Estimated by a model fitted to DFT

We ran surrogate HSE06 on a single Co interstitial immediately neighbouring W on the Hf sublattice in polar orthorhombic HfO2 in Pca21 and found that its pair binding energy at total charge -6 is 0.77 eV.